Estimates, from a fitted model

Columns: ML-estimated thermal conductivity κ [W/(cm K)]; ML-estimated linear thermal expansion coefficient [10⁻⁶/K]; ML-estimated average atomic volume [Å³]; ML-estimated Debye characteristic temperature [K]
PtRh$_{3}$ | 1.2 8.6 14.05 420
Mg2Ge0.5Si0.5 | 0.041 13.5 21.5 520
CaGa$_{2}$As$_{2}$O$_{7}$ | 0.020 8.9 14.86 330
Tl$_{3}$BiTe$_{3}$ | 0.0036 21.4 33.7 110
YPt$_{4}$Ge$_{12}$ [Im$\bar{3}$] | 0.074 11.1 18.46 200
DyPdSb | 0.024 11.7 22.9 270
Sr2PtC2 | 0.027 13.5 21.2 260
SmW$_{2}$Ir$_{10}$ [Cmcm] | 0.23 6.1 15.34 350
CsBr$_{0.6}$Cl$_{0.4}$ | 0.0070 47.7 38.1 150
BaCd$_{2}$Bi$_{2}$ | 0.012 17.7 32.5 150
Al$_{4}$Si$_{3}$O$_{12}$ | 0.09 4.7 10.90 800
I$_{3}$NaTl$_{2}$ | 0.0028 35.0 37.8 110
Tm6Sb2Ru | 0.030 12.5 25.6 210
LiY$_{0.92}$Er$_{0.08}$F$_{4}$ | 0.049 12.3 11.94 420
Zn$_{0.06}$Cd$_{0.94}$Te | 0.031 5.4 33.0 160
SiCuSb | 0.09 10.5 20.8 290